Output of a DFT surrogate for real and hypothetical materials.

According to ML-r2SCAN, melt-quenched amorphous Ge7Sb23Se70 (at.%) (remark: a learned potential made the glass) has an ε(0) of 17.9.
According to ML-r2SCAN, Mn2Pd7Au3 (space group No. 69) has a ΔEf of -0.28 eV atom⁻¹.
According to ML-HSE06+SOC, the Si1−xGex (x = 0.90625)–AlAs1−xSbx (x = 0.1875) heterointerface, coherently strained to (110)-oriented GaAs (remark: this method failed a lab check) has a conduction band offset ΔEc (positive if lower in Si0.09375Ge0.90625) of -0.12 eV.
At the ML-HSE06 level, RbSmGaH7 (space group No. 14) (remark: 4f levels left out) shows a predicted bandgap of 3.79 eV.
According to ML-r2SCAN with hybrid band edges, the amorphous Ti0.9Tb0.1O1.95–GaN interface (remark: a learned potential made the glass; this method failed a lab check; 4f levels left out) has a conduction band offset ΔEc (positive if lower in GaN) of 0.66 eV.
At the ML-r2SCAN level, As and Pd on each other's sites in Cr2BiBAs3Pd2 (space group P-62m) (charge: 0) shows a defect formation energy E_form of a closely spaced antisite pair of 1.64 eV.
According to ML-r2SCAN+U, HfTi2O5 (space group Cc) has a predicted bandgap of 1.27 eV.
According to ML-r2SCAN with HSE06 band edges, N vacancy in InLuN2 (space group P3m1) (remark: further charges may be stable) has a (0/+1) charge transition level above the VBM of 1.62 eV.
At the ML-r2SCAN level, AuV3O9 (space group No. 15) shows an electronic contribution to the dielectric constant from r2SCAN of 4.43.
According to ML-r2SCAN+rVV10, amorphous Sb66Se34 (remark: a learned potential made the glass) has a density of 5.76 g/cc.
At the ML-r2SCAN+rVV10 level, Pd(111) on W2C(111) (ζ-Fe2N structure) (remark: this method failed a lab check) shows an interfacial work of separation of 4.04 J/m².
According to ML-r2SCAN with HSE06 band edges, a LaC2/O-terminated diamond(001) Schottky junction (remark: this method failed a lab check) has a φBn of 3.58 eV.
According to ML-r2SCAN, CoAs (space group No. 221) has a K0 of 149 GPa.
At the ML model of a learned potential level, melt-quenched amorphous Ga17Ge22Te61 (at.%) shows a density of 5.24 g/cc.
According to ML-r2SCAN with hybrid band edges, amorphous Si0.6Ti0.4O1.71N0.19 on monolayer WSe2 (remark: a learned potential made the glass; this method failed a lab check) has a conduction band offset ΔEc (positive if lower in WSe2) of 0.45 eV.
According to ML-r2SCAN, the (10-11) surface of AgAlS2 (space group R-3m) (from the bulk band edges) has an ionization energy of 6.26 eV.